Estimates for ideal, clean interfaces

Within ML-predicted r²SCAN+rVV10, a film of orthorhombic PdSi(011) on cubic HoS(100) is found to have a work of separation W_sep of 1.65 J/m².
a film of hexagonal Ti(10-10) on rhombohedral MoB2(10-14) was studied in ML-predicted r²SCAN+rVV10, where its work of separation W_sep equals 5.32 J/m².
a film of cubic TbAs(100) on orthorhombic PbZrO3(100) was studied in ML-predicted r²SCAN+rVV10 (remark: this method failed a lab check: work of separation), where its work of separation W_sep equals 0.78 J/m².
Within ML-predicted r²SCAN+rVV10, a film of trigonal TiTe2(0001) on cubic LaCd(110) is found to have a work of separation W_sep of 1.49 J/m².
Within ML-predicted r²SCAN+rVV10, Pm-3m PrHg(110) on Pnma LaAsTe(001) (remark: this method failed a lab check: work of separation) is found to have a work of separation W_sep of 1.24 J/m².
Within ML-predicted r²SCAN+rVV10, a film of cubic Rb2O(111) on rhombohedral RbHoS2(0001) is found to have a work of separation W_sep of 0.6 J/m².
Within ML-predicted r²SCAN+rVV10, Fm-3m SrS(100) on Cmcm BaZnOS(010) is found to have a work of separation W_sep of 0.34 J/m².
Within ML-predicted r²SCAN+rVV10, Pnma BaCl2(001) on Pnma Ca2Si(001) is found to have a work of separation W_sep of 1 J/m².
Within ML-predicted r²SCAN+rVV10, a film of hexagonal Nb4AlC3(0001) on cubic ZrN(100) is found to have a work of separation W_sep of 2.43 J/m².
Within ML-predicted r²SCAN+rVV10, Pm-3m LaSn3(100) on Fm-3m Ir(110) is found to have a work of separation W_sep of 3.91 J/m².
Within ML-predicted r²SCAN+rVV10, a film of cubic LaH2(111) on trigonal CaZn2P2(0001) (remark: this method failed a lab check: work of separation) is found to have a work of separation W_sep of 1.76 J/m².
Within ML-predicted r²SCAN+rVV10, a film of hexagonal Lu(10-10) on trigonal Ta2N(0001) is found to have a work of separation W_sep of 4.35 J/m².